Surrogate-model predictions

We ran surrogate HSE06 on the Bi-on-C substitution and the In_Si substitutional defect on neighbouring sites in 4H-SiC and found that its binding energy associated with Bi_C(+2) + In_Si(0) → Bi_C–In_Si(+2) is 0.95 eV. When interstitial Mn immediately neighbouring Ta substituting for Zr in monoclinic ZrO2 [P21/c] is calculated with ML-HSE06, the reaction energy gain for Ta_Zr(+1) + Mn_i(+1) → Ta_Zr–Mn_i(+2) is 0 eV. We ran estimated HSE06 on one Ta atom in place of a host Al atom as a nearest neighbour of a single Zn atom replacing Al in α-Al2O3 and found that its binding energy associated with Ta_Al(-2) + Zn_Al(-1) → Ta_Al–Zn_Al(-3) is -0.48 eV. We ran ML-predicted r2SCAN on Si_O with a neighbouring V_O, q = 0 in HfO2 [Pca21] (polar orthorhombic) and found that its migration barrier is 2.18 eV. We ran estimated HSE06 on the As_Si-Ba_Si complex in α-quartz SiO2 and found that its binding energy (positive if they attract) (As_Si(+1) + Ba_Si(+1) → As_Si–Ba_Si(+2)) is 0.41 eV. When a Co_i interstitial next to an extra, interstitial Cu atom in silicon is calculated with ML-estimated HSE06, the binding energy of the complex formed via Co_i(0) + Cu_i(0) → Co_i–Cu_i(0) is 0.64 eV. We ran estimated HSE06 on the 1NN complex of the As-on-N substitution with the As-on-N substitution in wurtzite AlN (remark: shallow levels aren't counted) and found that its energy of the +3/+2 transition below the conduction band bottom is 5.31 eV.